Estimates from a network trained on simulations for possibly hypothetical materials

formula; functional; remark; effective work function [eV]
crystalline HfZrC2 on amorphous Al2O3; ML-r²SCAN; "a learned potential made the glass; this method failed a lab check"; 4.5
crystalline Mo3HfN4 on amorphous HfSiO4 with 4.5 O/nm² between them; ML-r²SCAN; "a learned potential made the glass; this method failed a lab check"; 5.3